These calculated values have been blurred a little, so none is exact.

Density functional theory with approximate HSE puts the migration barrier (along [1 0 1]) for vanadium migration by the interstitial mechanism in HfO2 (P21/c, monoclinic, charge +2, unpaired electrons: 3) at 2.19 eV.
Property: transition level below conduction band (-1/-2); system: Al on Zr's site next to a vacancy of O in monoclinic ZrO2 (P21/c) (remark: at or just beyond a band edge in HSE06); approximate HSE value: 0.2 eV.
Within approximate HSE, the transition level above valence band (-1/-2) for the F_S-V_Mo associate in 2H-MoS2 (P63/mmc) comes to about 0.99 eV.
Turning to the In0.25Ga0.75N/GaN(0001) heterojunction, the approximate r²SCAN valence band offset (In0.25Ga0.75N less GaN) amounts to about 0.30 eV.
The transition level above valence band (0/-2) for the F_O-F_O associate in hafnon (HfO4Si) (remark: F_O–F_O(0) has rearranged away from the named sites; the host may rearrange around F_O–F_O(0); the host may rearrange around F_O–F_O(-2)), according to approximate PBE0, is about 6.6 eV.
With exchange and correlation described by approximate PBE0, the transition level above valence band (-1/-2) for the V_Ca-F_i associate in fluorite CaF2 is about 2.89 eV.
Entry for interstitial sodium at the interface of germanium grown on (001)-oriented silicon (1.69×10¹⁴ per cm²): approximate r²SCAN segregation energy (from the interior of Si) = about -0.30 eV.
The binding energy (positive if they attract) (between neutral defects) that approximate HSE assigns to the K_Sn-V_O associate in alpha-OSn is about 0.34 eV.
In this work, the segregation energy (from the interior of In0.5Ga0.5As) for an interfacial B impurity occupying the Al, Ga or In site in the In0.5Al0.5As-on-In0.5Ga0.5As(001) heterostructure (0.72×10¹⁴ per cm²) at the approximate r²SCAN level is about -0.03 eV.
For the segregation energy (from the interior of Si) for Al in place of Ge or Si at the interface of Ge on Si(110) (1.59×10¹⁴ per cm²), the approximate r²SCAN value is about -0.62 eV.
The segregation energy from the bulk for As substituting for Ge in an amorphous Ti0.62(Si,Ge)0.38 contact film on Si0.5Ge0.5 (sample 1, site 7, 8 Ti and 1 Si neighbors), according to approximate r2SCAN (Ansatz, unrelaxed), is -1.44 eV.
According to approximate HSE, the binding energy (positive if they attract) (between neutral defects) for the V_B-V_N associate in hexagonal BN (remark: v_B can rearrange into a lower defect) equals 6.68 eV.
The approximate r²SCAN number for the lowest energy found relative to the nearest pair (charge 0, 4.33 Å apart) of Cl on O's site next to Zn on Al's site in alpha-Al2O3 (R-3c) is about 0.5 eV.
Approximate r²SCAN puts the migration barrier (in all three dimensions) for Sn hopping between interstitial positions in InP (2+ charge state) at about 0.92 eV.
